Estimated by a model fitted to DFT

| Crystal | Symmetry | System | Method | Result |
|---|---|---|---|---|
| rhombohedral LaAlO3 | R-3c | C on La's site next to Re on La's site | ML-predicted DFT-HSE06 | pairing energy (isolated defects minus complex) for C_{La}⁴⁻ + Re_{La}¹⁻ → (C_{La}–Re_{La})⁵⁻ 1.31 eV |
| CdTe | F-43m | C migration by the vacancy mechanism, zinc-blende, on Te's site, paired with a vacancy of Te, charge 0 | surrogate DFT-r2SCAN | migration barrier 1.6 eV |